TiNi₂Ga on indium phosphide (001) by ML-r2SCAN with HSE06 band edges (remark: this method failed a lab check) → electron barrier 0.2 eV
Ag₃Sn on 4H-SiC(0001̄) by ML-r2SCAN with HSE06 band edges (remark: this method failed a lab check) → electron barrier 2.6 eV
Lu₃Si₅ on diamond(001) by ML-r2SCAN with HSE06 band edges (remark: this method failed a lab check) → electron barrier 4.4 eV
Ti₃Ga on silicon(001) by ML-r2SCAN with HSE06 band edges (remark: this method failed a lab check) → electron barrier 0.3 eV
ScAu on aluminum antimonide (110) by ML-r2SCAN with HSE06 band edges (remark: this method failed a lab check) → electron barrier 0.8 eV
TaV₂ on germanium(111) by ML-r2SCAN with HSE06 band edges (remark: this method failed a lab check) → electron barrier 0.6 eV
TiRu on silicon(110), with Sn segregated at the interface by ML-r2SCAN with HSE06 band edges (remark: this method failed a lab check) → electron barrier 0.4 eV
erbium monosulfide on zinc telluride (001) by ML-r2SCAN with HSE06 band edges (remark: this method failed a lab check; 4f levels left out) → electron barrier 1.1 eV
Ni3B on Ge(110) by ML-r2SCAN with HSE06 band edges (remark: this method failed a lab check) → electron barrier 0.5 eV
NiAs2 on c-BN(001) by ML-r2SCAN with HSE06 band edges (remark: this method failed a lab check) → electron barrier 3.1 eV
NbIr₃ on gallium nitride (0001) by ML-r2SCAN with HSE06 band edges (remark: this method failed a lab check) → electron barrier 1.6 eV
Gd₃Si₅ on AlGaN₂(101̄0) by ML-r2SCAN with HSE06 band edges (remark: this method failed a lab check; 4f levels left out) → electron barrier 1.6 eV
TiNi₂Ga on AlGaN₂(0001̄) by ML-r2SCAN with HSE06 band edges (remark: this method failed a lab check) → electron barrier 1.8 eV
Ir2Si on ZnSe(001) by ML-r2SCAN with HSE06 band edges (remark: this method failed a lab check) → electron barrier 1.3 eV
Sr5Ge3 on ZnO(000-1) by ML-r2SCAN with HSE06 band edges (remark: this method failed a lab check) → electron barrier 0.2 eV
hafnium carbide on silicon(111), with Cl segregated at the interface by ML-r2SCAN with HSE06 band edges (remark: this method failed a lab check) → electron barrier 0.3 eV
Sc₅Si₃ on silicon(111), with Bi segregated at the interface by ML-r2SCAN with HSE06 band edges (remark: this method failed a lab check) → electron barrier 0.2 eV
Er₅Ga₃ on O-terminated diamond(001) by ML-r2SCAN with HSE06 band edges (remark: this method failed a lab check; 4f levels left out) → electron barrier 3.7 eV
IrSn2 on Cd2SeTe(001) by ML-r2SCAN with HSE06 band edges (remark: this method failed a lab check) → electron barrier 0.1 eV
tungsten diphosphide on aluminum nitride (0001) by ML-r2SCAN with HSE06 band edges (remark: this method failed a lab check) → electron barrier 2.3 eV
palladium ditelluride on AlGaN₂(0001̄) by ML-r2SCAN with HSE06 band edges (remark: this method failed a lab check) → electron barrier 2.8 eV
pentatungsten trisilicide on germanium(001) by ML-r2SCAN with HSE06 band edges (remark: this method failed a lab check) → electron barrier 0.6 eV
pentatitanium trisilicide on diamond(110) by ML-r2SCAN with HSE06 band edges (remark: this method failed a lab check) → electron barrier 4.4 eV
MoP on AlGaN2(10-10) by ML-r2SCAN with HSE06 band edges (remark: this method failed a lab check) → electron barrier 1.4 eV